compound; space group; case; functional; E_surf [J/m²]
orthorhombic Sc-Zr-In compound ScZr4In(111) surface; Cmmm, #65; -; ML-r2SCAN; 1.63
trigonal lithium rhodium sulfide LiRhS2(10-11) surface; P-3m1, #164; -; ML-r2SCAN+rVV10; 0.99
tetragonal Ir3Mo10Rh2Ta5U40(112) surface; P4mm, #99; -; ML-r2SCAN+rVV10; 2.50
AsAuZnGeO4; I-4; (100) surface; ML-r2SCAN+rVV10; 0.53
orthorhombic yttrium chromium indium oxide Y3CrIn2O9(100) surface; Pnma, #62; -; ML-r2SCAN+rVV10; 1.60
orthorhombic AlHO2(001) surface; Pnma, #62; -; ML-r2SCAN; 1.01
Ho16Mg7Si2Ir7; P-31m; (10-12) surface; ML-r2SCAN; 1.14
orthorhombic potassium strontium hydride KSrH3(001) surface; Pnma, #62; -; ML-r2SCAN; 0.38
Sb2O3; R-3m; (11-20) surface; ML-r2SCAN+D4; 0.13
Eu7Ru8O24; Pm-3m; (210) surface; ML-r2SCAN+rVV10; 1.78
rhombohedral Cd4Se3Te(10-11) surface; R3m, #160; -; ML-r2SCAN; 0.40
Hf3N4; Pnma; (100) surface; ML-r2SCAN+rVV10; 1.97
trigonal calcium cadmium telluride CaCd4Te5(10-10) surface; P3m1, #156; -; ML-r2SCAN+rVV10; 0.35
HfSc3In2; Amm2; (120) surface; ML-r2SCAN+rVV10; 1.54
cubic Na-In compound NaIn7(110) surface; Fm-3m, #225; -; ML-r2SCAN; 0.38
tetragonal LiNa5O10S2(110) surface; I4mm, #107; -; ML-r2SCAN; 0.43